# Output of a DFT surrogate for real and hypothetical materials (not first-principles results)

According to ML-DFT (r2SCAN), Ge(110) contacted by TiP has an energy per unit interface area of 1.37 J/m2.